A fitted model's guesses for known or invented materials.

We ran ML-r2SCAN+rVV10 on InGaSiSnBi₄ (#10) and found that its elastic constant (C33) is 61 GPa. When Sr₄Pb₃TiO₁₂ (#2) (T/K = 300) is calculated with ML-r2SCAN meta-GGA, the isochoric heat capacity is 2.49 MJ/(m³ K). When LiPr₂(CSe₂)₂Sc₃ (#15) is calculated with ML-r2SCAN meta-GGA, the electron Frohlich coupling is 0.88. We ran ML-r2SCAN shifted to the HSE06 gap on Cs₄P₂Se₆·4H₂O (#58) and found that its refractive index at 589 nm is 2.02. We ran ML-r2SCAN+rVV10 on BaMg₂Bi₂(10-11) covered by tantalum carbide (100) and found that its shortest distance across is 2.28 Å. We ran ML-r2SCAN meta-GGA on YTiAu₆ (#25) and found that its interband ε2 (0.75 eV) is 45.1. When Y₃Nb₂PO₉ (#8) is calculated with ML-r2SCAN+U, the estimated least direct gap slope with log volume is -0.26 eV. We ran ML-r2SCAN+rVV10 on Sr₃B₂S₆ (#167) and found that its estimated least direct gap slope with log volume is 1.37 eV.